Values estimated by a neural network for materials that may not exist (not simulated directly).

According to ML-r2SCAN, the neutral point defect V_O in Sr4Ta2O9 in P21/c (under oxygen-rich conditions) has a formation energy of 6.60 eV.